# Surrogate-model predictions for real and hypothetical materials

## Ba₄HfTiCu₂O₁₂ (space group P1̄)
ML-r²SCAN results
hole mass: 2.15 m_e

## CaYCuTeSe₂ (space group Cmcm), Sr dopant on a Ca site (Sr_Ca), defect formation energy minimized over growth conditions
ML-r2SCAN+rVV10 with HSE06 band edges results
remark: further charges may be stable
formation energy with Fermi level in mid gap: 0.10 eV